Estimated by a model fitted to DFT

ZnSe (F-43m), interstitial Mo with charge 0, zinc-blende | surrogate r2SCAN | migration energy: 1.03 eV
ZrO2 (P42/nmc), Ag migration by the interstitial mechanism, tetragonal, charge +2 | ML-predicted r2SCAN | migration barrier: 1.91 eV
wurtzite GaN, Nb(i) in charge state +3 | ML-r2SCAN | energy barrier for diffusion (excluding formation): 1.68 eV
zinc-blende GaSb, Mo(i)^+2 | ML-predicted r2SCAN | migration enthalpy: 1.06 eV